Estimated by a model fitted to DFT

According to surrogate r2SCAN, W_Si bound to a nearest-neighbour Si vacancy in charge state 0 in SiC (3C) has a hopping barrier for long-range diffusion of 4.89 eV.
According to estimated r2SCAN, Zr on interstitial sites, q = +4 in GaAs (zinc-blende) has a long-range migration barrier of 2.05 eV.
According to ML-estimated HSE06, the Be_i defect and substitutional Si on the Zn site side by side in zinc-blende ZnS has a neutral-state association energy of 0.83 eV.
At the ML-predicted HSE06 level, Ge on the Ga site next to Zn replacing a Ga atom in monoclinic Ga2O3 shows a binding energy (positive if they attract) (Ge_Ga(+1) + Zn_Ga(-1) → Ge_Ga–Zn_Ga(0)) of 0.52 eV.
At the ML-HSE06 level, B on Zr's site next to interstitial Fe in baddeleyite (ZrO2) (remark: shallow levels aren't counted) shows a position of the +3/+2 level above the VBM of 0.45 eV.
At the surrogate HSE06 level, the 1NN complex of the La_Al substitutional defect with a single Fe atom replacing Al in α-Al2O3 (remark: shallow levels aren't counted) shows a 0/-1 level, VBM-referenced of 4.3 eV.
According to ML-predicted HSE06, the V_Ce defect as a nearest neighbour of Al substituting for Ce in ceria (CeO2) has a binding energy with pair and constituents neutral of 1.15 eV.
At the ML-predicted HSE06 level, the In_B-Cu_i pair in c-BN (remark: shallow levels aren't counted) shows a +2/+1 charge-state transition energy above the VBM of 1.24 eV.
According to surrogate HSE06, a complex of In at an Al site and an extra, interstitial Cl atom in zinc-blende AlAs has a binding energy associated with In_Al(0) + Cl_i(+1) → In_Al–Cl_i(+1) of 0.1 eV.
According to estimated HSE06, a Fe_Si substitution paired with substitutional magnesium on the silicon sublattice in hafnon, HfSiO4 (remark: shallow levels aren't counted) has a +2/+1 ionization level above the VBM of 0.41 eV.
According to surrogate r2SCAN, vacancy-assisted Te on P sites (with V_P) in the 0 charge state in zinc-blende InP has a migration barrier of 2.44 eV.
At the surrogate r2SCAN level, diffusing Lu interstitials, q = +3 in HfZrO4 (ordered ferroelectric) shows a hopping barrier for long-range diffusion of 2.37 eV.